Estimates for ideal, clean interfaces

With ML-r2SCAN+rVV10, we obtain for Ba₂HfS₄ (001) [I4/mmm] on barium telluride (100) [Fm3̄m] a work of separation of 0.89 J/m². Calculations on Co₂MnSi (111) [Fm3̄m] on Ag₂BaGeS₄ (100) [I4̄2m] with ML-r2SCAN+rVV10 (remark: this method failed a lab check: work of separation) yield a work of separation of 2.1 J/m². With ML-r2SCAN+rVV10, we obtain for Ba₄Sb₂O (101) [I4/mmm] on indium niobate (010) [P2/c] a work of separation of 1.18 J/m². Calculations on hafnium nitride (100) [Fm3̄m] on vanadium phosphide (101̄0) [P6₃/mmc] with ML-r2SCAN+rVV10 yield a work of separation of 2.33 J/m². With ML-r2SCAN+rVV10, we obtain for Nb₃S₄ (101̄0) [P6₃/m] on TmIn₃ (110) [Pm3̄m] a work of separation of 1.82 J/m². With ML-r2SCAN+rVV10, we obtain for HoRh (100) [Pm3̄m] on barium titanate (110) [P4mm] (remark: this method failed a lab check: work of separation) a work of separation of 2.1 J/m². Calculations on platinum monogermanide (001) [Pnma] on niobium arsenide (103) [I4₁md] with ML-r2SCAN+rVV10 yield a work of separation of 1.68 J/m². With ML-r2SCAN+rVV10, we obtain for Pnma Ca2Ge(100) on Immm Na2PtO2(001) a work of separation of 1.34 J/m². With ML-r2SCAN+rVV10, we obtain for I4/mmm ZrAl3(001) on P63/mmc WS2(0001) (remark: this method failed a lab check: work of separation) a work of separation of 0.59 J/m². With ML-r2SCAN+rVV10, we obtain for tin sesquisulfide (001) [Pnma] on strontium dialuminate (100) [C2/c] a work of separation of 0.49 J/m². Calculations on Sc₃InN (100) [Pm3̄m] on HfPdSn (100) [F4̄3m] with ML-r2SCAN+rVV10 (remark: this method failed a lab check: work of separation) yield a work of separation of 2.71 J/m². Calculations on Fm-3m VN(100) on I4/mmm Pt2Si(101) with ML-r2SCAN+rVV10 yield a work of separation of 1.68 J/m².